Surrogate-model predictions

diamond cubic Si (Fd-3m), one Ag atom in place of a host Si atom adjacent to the Si interstitial
functional: ML-HSE06
remark: shallow levels aren't counted
thermodynamic +1/0 level above the valence band: 0.67 eV